orthorhombic Si2TeS3 [#38] / ML-hybrid DFT (HSE06) / estimated least direct gap 2.50 eV
Sr3GaCu5Ge6 [Imm2] / ML-DFT (r2SCAN) / sunlight absorbed by an opaque piece 42.7 %